Surrogate-model predictions for real and hypothetical materials (not calculations):

According to ML-r2SCAN, the (1 0 0) facet of Fe2AlIrO6 (iron aluminum iridium oxide) (#11) has an ionization energy of 4.65 eV. According to ML-r2SCAN+rVV10, the (010) surface of K2Sn3Te6 (Pmn21) has an ionization energy of 4.29 eV. At the ML-r2SCAN+rVV10 level, CeNF (1 1 0) (#14) shows an ionization energy of 4.33 eV. At the ML-r2SCAN level, the (01-12) facet of NaY2F7 (sodium yttrium fluoride) (#166) shows an ionization energy of 8.93 eV.